# Estimates from a network trained on simulations for known or invented materials

| crystal | symmetry | system | theory | remark | result |
|---|---|---|---|---|---|
| Cr₂VBO₆ | Pnma | temperature: 300 | ML-DFT (r2SCAN) | - | isotope-pure κph at T = 300 K, averaged over directions (BTE, r2SCAN) 26.2 W m-1 K-1 |
| junction between InGaP (In content 43.75%) and InGaP (In content 31.25%) (substrate: InP(001)) | - | - | ML-HSE06 + SOC | this method failed a lab check | valence-band offset (In₀.₄₃₇₅Ga₀.₅₆₂₅P minus In₀.₃₁₂₅Ga₀.₆₈₇₅P) -0.07 eV |
| TiN(001) on SrSnO3(001) (orthorhombic perovskite structure) | - | - | ML-r²SCAN+rVV10 with HSE06 band edges | - | φBn -0.15 eV |
| I4/mcm Ta5Si3(211) on Pm-3m CsHgF3(110) | - | - | ML-r²SCAN+rVV10 with HSE06 band edges | this method failed a lab check | φBn -0.03 eV |